# ML estimates for real and hypothetical materials (not simulated directly)

When Y3BS6 (Cmc21, orthorhombic) is calculated with ML-DFT-r2SCAN, the modulus of rigidity is 34.5 GPa.
We ran ML-r2SCAN+rVV10 on La4Zn3O9 (Cm) and found that its formation enthalpy is -2.90 eV/atom.
We ran an ML model of a learned potential on a-As0.49S0.51 and found that its density (d) is 3.21 g/cc.
We ran ML-DFT-r2SCAN on YOF (P4/nmm) (remark: without LO-TO splitting) and found that its top zone-centre optical mode is 546 cm⁻¹.
We ran ML-DFT-r2SCAN on a Re3Nb electrode on a-ZrO2 (remark: a learned potential made the glass; this method failed a lab check) and found that its effective workfunction Φ_eff is 4.07 eV.
We ran ML-DFT-PBEsol on sodium auride (10-11) (P63/mmc, hexagonal) and found that its vacuum work function is 2.87 eV.
When a Rb2O(111)/AuSn(10-10) junction is calculated with ML-r2SCAN+rVV10 (remark: this method failed a lab check), the separation work is 0.61 J/m².
We ran ML-DFT-r2SCAN on SiBr3F (Pnma, orthorhombic) and found that its electron band mass is 0.67 m_e.